# Machine-learning estimates for possibly hypothetical materials

Calculations on monoclinic Cl5CuTe in No. 5 with ML-r2SCAN+U+rVV10 yield a shear modulus of elasticity of 9 GPa. With ML-DFT (r2SCAN), we obtain for monoclinic Ga15N15OZr in No. 8 a shear modulus of elasticity of 97 GPa. Calculations on trigonal BaCa2Se3 in No. 164 with ML-r2SCAN+rVV10 yield a shear modulus of elasticity of 31 GPa. With ML-DFT (r2SCAN), we obtain for Mg4Ni3Ag in P4/mmm a shear modulus of elasticity of 43 GPa. Calculations on orthorhombic Ir5LaP2 in No. 71 with ML-DFT (r2SCAN) yield a shear modulus of elasticity of 99 GPa. With ML-DFT (r2SCAN), we obtain for GaLaNi4Ge4 in P4/mmm a shear modulus of elasticity of 49 GPa. With ML-r2SCAN+rVV10, we obtain for rhombohedral Ba8Nb4Si in No. 160 a shear modulus of elasticity of 7 GPa. Calculations on hexagonal I2TeZr2 in No. 194 with ML-DFT (r2SCAN) yield a shear modulus of elasticity of 15 GPa. Calculations on Pu15Cu4Ca5AsSe15 in R-3m with ML-r2SCAN+rVV10 yield a shear modulus of elasticity of 37 GPa. Calculations on tetragonal Co3Ni4Te10V in No. 99 with ML-r2SCAN+rVV10 yield a shear modulus of elasticity of 25 GPa. Calculations on cubic Br3Sc3TeTi in No. 221 with ML-DFT-PBEsol yield a shear modulus of elasticity of 25 GPa. With ML-r2SCAN+rVV10, we obtain for triclinic Ge5N24Si7Zn12 in No. 1 a shear modulus of elasticity of 115 GPa. Calculations on Ca3Au3Zn8 in Immm with ML-DFT (r2SCAN) yield a shear modulus of elasticity of 27 GPa. With ML-DFT (r2SCAN), we obtain for orthorhombic Ag2In2Mg10Rh in No. 20 a shear modulus of elasticity of 28 GPa. With ML-DFT (r2SCAN), we obtain for tetragonal Hf4YZn5 in No. 123 a shear modulus of elasticity of 52 GPa. With ML-DFT (r2SCAN), we obtain for trigonal Al3Ni2Ti3Tl in No. 164 a shear modulus of elasticity of 62 GPa.